Approximate values: calculated results with some random noise added.

The predicted metastable charge-state transition level (+/0) referenced to the VBM for a pair made of a sulfur-on-nitrogen substitution and interstitial fluorine (S_{N}–Fᵢ) in wurtzite gallium nitride, using approximate r2SCAN, is about -0.19 eV.
What does approximate r2SCAN give for the energy with respect to the principal interfacial site when replacing Ga in the eighth atomic plane of GaAs of Si in place of Al or Ga at the interface of Al0.5Ga0.5As on GaAs(001) (1.56×10¹⁴ per cm²)? 0.0 eV.
Q: What is the approximate r2SCAN transfer energy from bulk Ge to bulk Si₀.₅Ge₀.₅ for O_i at the Si₀.₅Ge₀.₅/Ge(001) heterointerface (impurity sheet density 1.55×10¹⁴ cm⁻²) (remark: the alloy is an ordered stand-in)? A: about -1.7 eV.
Approximate r2SCAN segregation energy from bulk GaN for the fluorine interstitial at the interface between Al₀.₂₅Ga₀.₇₅N and the GaN(0001) substrate (impurity sheet density 2.85×10¹⁴ cm⁻²): -0.12 eV.
Estimated pair binding energy for neutral pair from neutral constituents (energy released on pairing) for Al on Ti's site next to a vacancy of Sr in tetragonal SrTiO3 (I4/mcm) (remark: sensitive to the host's soft mode; the perfect host can distort, which the reference lacks; the host may rearrange around Al_Ti–v_Sr(0); the host may rearrange around v_Sr(0)) (approximate HSE06): 1.1 eV.
For the hole barrier from the bottom layer into the top layer for palladium disulfide/cadmium iodide bilayer (remark: this method failed a lab check: barrier for holes), the approximate r2SCAN+rVV10 with HSE06 band edges value is about -0.3 eV.
As for a 1T-TaS₂ contact to ML zirconium diselenide, the unrelaxed separation energy per unit area with approximate r2SCAN+rVV10 comes out at about 0.32 J m-2.
Approximate HSE06 puts the energy barrier for three-dimensional migration for diffusion of the Se_{Si}-V_{Si} complex in 3C-silicon carbide (F-43m, #216, 1+ charge state, unpaired electrons: 1) at about 6.32 eV.
For the pair binding energy for neutral pair from neutral constituents (energy released on pairing) for a pair made of a lutetium-on-hafnium substitution and a tantalum-on-hafnium substitution (LuHf–TaHf) in monoclinic hafnium oxide (P2₁/c, #14), the approximate HSE06 value is about 4.54 eV.
With exchange and correlation described by approximate r2SCAN, the unrelaxed interfacial separation energy per unit area for Hf₃Os/alumina (remark: a learned potential made the glass) is 3.53 J m-2.
Q: What is the approximate r2SCAN ΔE_seg (bulk Si → interface) for Cl as an interstitial at the interface of Si0.75Ge0.25 on Si(001) (1.69×10¹⁴ per cm²) (remark: the alloy is an ordered stand-in)? A: about -0.01 eV.
We report the approximate HSE06 pair binding energy for neutral pair from neutral constituents (energy released on pairing) for a pair made of antimony at a substitutional site and interstitial chlorine (Sb_{Si}–Clᵢ) in diamond cubic silicon as about 0.06 eV.
[approximate HSE06] The pair binding energy for (Si_{C}-Sn_{C})•• formed from Si_{C}× + Sn_{C}× + 2 h⁺ (energy released on pairing) for a pair made of silicon at a substitutional site and tin at a substitutional site (SiC–SnC) in cubic diamond (carbon) is about -0.75 eV.
This section concerns a pair made of a nitrogen-on-oxygen substitution and a sulfur-on-oxygen substitution (NO–SO) in baddeleyite-type hafnium oxide (remark: N_O–S_O(+5) may not be converged; a level of N_O–S_O may be missing), whose metastable charge-state transition level (5+/4+) referenced to the VBM in approximate HSE06 is about 1.94 eV.
In approximate r2SCAN, the activation energy of the diffusion coefficient associated with Al migration by the vacancy mechanism in Mo (Im-3m, bcc, on Mo's site, paired with a vacancy of Mo) is 4.9 eV.
Next is a pair made of a phosphorus-on-germanium substitution and interstitial hydrogen (P_{Ge}–Hᵢ) in zinc blende Si₀.₅Ge₀.₅ (F-43m, #216, ordered alloy), where approximate HSE06 puts the pair binding energy for n-type limit, EF = Ec (energy released on pairing) at 0.9 eV.
[approximate r2SCAN+rVV10 with HSE06 band edges] The electron barrier from the substrate into the film for orthorhombic Y₃GaO₆(110) on cubic bismuth germanate (110) is about 0.77 eV.
